# Machine-learning estimates for real and hypothetical materials (not simulated directly)

We ran ML-DFT-r2SCAN on tetragonal Sr₂Ni₄AuSb₃ in P-4m2 and found that its RMS Fermi velocity is 4.52 ×10⁵ m/s.

We ran ML-r²SCAN+rVV10 on triclinic Ba₆TeSeS₄ in P-1 and found that its elastic tensor component C33 is 67 GPa.

When hexagonal La₆Gd₂O₁₁ in P6₃mc is calculated with ML-DFT-HSE06, the double refraction is 0.054.

We ran ML-r²SCAN+U on AlCu3Sc4O12 in Im-3 and found that its universal anisotropy is 0.194.

We ran ML-r²SCANh on orthorhombic Mg₂CdZn₂Se₅ in Imm2 and found that its net magnetization is 0.000 μB/atom.

We ran ML-DFT-r2SCAN on CaRu4B4 in P42/n and found that its elastic tensor component C66 is 89.3 GPa.

We ran ML-r²SCAN+U and HSE06 on BiOF in Pmn21 and found that its maximum shear piezoelectric coefficient d is 83 pC/N.

We ran ML-r²SCAN + spin-orbit coupling on triclinic KNaAl₂Te₂S₂ in P-1 and found that its SOC-induced spin-splitting parameter α (conduction band) is 0.0000 eV Å.

When tetragonal La₄Ca₄Sc in I4/mmm is calculated with ML-DFT-r2SCAN, the transverse sound velocity is 1.89 km s⁻¹.

We ran ML-DFT-r2SCAN on MgHfS3 in P1 and found that its longitudinal d_max is 6.9 pC/N.

When monoclinic Mn₅CoO₆ in C2/m is calculated with ML-DFT-r2SCAN, the predicted direct band gap is 1.38 eV.

When hexagonal La₄Ru₂Pd₅ in P-6m2 is calculated with ML-DFT-r2SCAN, the imaginary part of the interband dielectric function at 1.5 eV is 26.8.

When tetragonal LaZrIr in P4/nmm is calculated with ML-DFT-r2SCAN, the cohesive energy including spin-orbit coupling is 6.02 eV atom⁻¹.

We ran ML-DFT-r2SCAN on tetragonal Ca₄GaFe₃Co₂Pt₃Au₃ in P4/nmm and found that its imaginary part of the interband dielectric function at 1.5 eV is 25.0.

We ran ML-DFT-r2SCAN on trigonal KCoAu₃(CN)₆ in P312 and found that its effective mass of conduction electrons within the a–b plane is 3.9 m₀.

When tetragonal CaPd₂As₂ in P4/nmm is calculated with ML-DFT-r2SCAN, the imaginary part of the dielectric function at 633 nm is 9.3.